A fitted model's guesses for materials that may not exist (not simulated directly):

At the ML-r2SCAN+rVV10 level, Ti15Cr5Co4Ir6 (#164) shows a predicted VBM–CBM gap of 0.00 eV.

According to ML-DFT (r2SCAN), glassy SiO2–SnO2–In2O3 (50.3 mol% SiO2, 40.4 mol% SnO2, 9.3 mol% In2O3) (remark: a learned potential made the glass) has a static relative permittivity of 9.0.

At the ML-DFT (r2SCAN) level, CoRh3In2 (#12) shows a predicted VBM–CBM gap of 0.00 eV.

At the ML-DFT (r2SCAN) level, CoAl on AlN(10-10) shows an interface energy of 2.44 J/m^2.